Surrogate-model predictions

Fe (110) on NbB (010)
functional: surrogate r2SCAN+rVV10
remark: this method has passed no lab check, and failed one on pairs that react
ideal work of separation (W_sep): 4.4 J/m²